Machine-learning estimates, not calculations

| Compound | Space group | System | Functional | Result |
|---|---|---|---|---|
| sapphire (aluminium oxide) | - | Zr at the Al position complexed with Fe at the Al position | ML-estimated HSE | E$_b$ (Fe$_{Al}$′ + Zr$_{Al}^{×}$ ⇌ (Fe$_{Al}$-Zr$_{Al}$)′, positive = bound) 0.84 eV |
| MgO | Fm-3m | Hf on Mg's site next to a vacancy of Mg | estimated HSE | E$_b$ (Hf$_{Mg}^{••}$ + V$_{Mg}^{×}$ ⇌ (Hf$_{Mg}$-V$_{Mg}$)$^{••}$, positive = bound) 0.63 eV |
| hexagonal gallium(III) nitride | - | interstitial N complexed with interstitial F | ML-estimated HSE | E$_b$ (F$_{i}$′ + N$_{i}^{×}$ ⇌ (F$_{i}$-N$_{i}$)′, positive = bound) 0.58 eV |
| zincblende Si$_{0.5}$Ge$_{0.5}$ | - | interstitial Be complexed with B at the Ge position, an ordered alloy | surrogate HSE | E$_b$ (neutral pair from neutral constituents, positive = bound) 0.85 eV |
| 4H-carborundum | - | interstitial Li complexed with B at the Si position | ML-predicted HSE | E$_b$ (E$_F$ = E$_v$ + E$_g$/2, positive = bound) 1.28 eV |
| baddeleyite (zirconium oxide) | - | O on the Zr site complexed with Na at the Zr position | estimated HSE | E$_b$ (Na$_{Zr}$′′′ + O$_{Zr}^{•}$ ⇌ (Na$_{Zr}$-O$_{Zr}$)′′, positive = bound) 1.56 eV |
| β-Ga2O3 | C2/m | vacancy of Ga next to interstitial F | ML-predicted HSE | E$_b$ (neutral pair from neutral constituents, positive = bound) 2.17 eV |
| monoclinic hafnium dioxide | No. 14 | Na at the Hf position complexed with Al at the Hf position | ML-estimated HSE | E$_b$ (Al$_{Hf}$′ + Na$_{Hf}$′′′ ⇌ (Al$_{Hf}$-Na$_{Hf}$)′′′′, positive = bound) -0.1 eV |
| indium gallium zinc oxide | No. 10 | Li at the In position complexed with B at the Zn position, an ordered alloy | surrogate HSE | E$_b$ (neutral pair from neutral constituents, positive = bound) 2.9 eV |
| 2H-molybdenum(IV) sulfide | - | W at the Mo position complexed with Nb at the Mo position | surrogate HSE | E$_b$ (Nb$_{Mo}$′ + W$_{Mo}^{×}$ ⇌ (Nb$_{Mo}$-W$_{Mo}$)′, positive = bound) -0.13 eV |
| ordered Hf$_{0.5}$Zr$_{0.5}$O$_2$ | No. 7 | La at the Hf position complexed with Ga at the Hf position, an ordered alloy | ML-predicted HSE | E$_b$ (E$_F$ = E$_v$ + E$_g$/2, positive = bound) 0.13 eV |
| bixbyite indium sesquioxide | No. 206 | Cl at the O position complexed with Be at the In position | ML-predicted HSE | E$_b$ (neutral pair from neutral constituents, positive = bound) 2.83 eV |
| diamond-cubic germanium | No. 227 | interstitial Ni complexed with interstitial Li | surrogate HSE | E$_b$ (Li$_{i}^{•}$ + Ni$_{i}^{×}$ ⇌ (Li$_{i}$-Ni$_{i}$)$^{•}$, positive = bound) 0.11 eV |
| wurtzite AlN | P63mc | Nb on Al's site next to Y on Al's site | estimated HSE | E$_b$ (Nb$_{Al}$′′ + Y$_{Al}^{×}$ ⇌ (Nb$_{Al}$-Y$_{Al}$)′′, positive = bound) 0.54 eV |
| zincblende gallium(III) arsenide | No. 216 | interstitial Fe complexed with Sc at the Ga position | ML-estimated HSE | E$_b$ (Sc$_{Ga}^{×}$ + Fe$_{i}^{×}$ ⇌ (Sc$_{Ga}$-Fe$_{i}$)$^{×}$, positive = bound) 0.18 eV |
| cubic zinc telluride | - | Br at the Te position complexed with Al at the Zn position | ML-HSE | E$_b$ (E$_F$ = E$_v$ + E$_g$/2, positive = bound) -0.23 eV |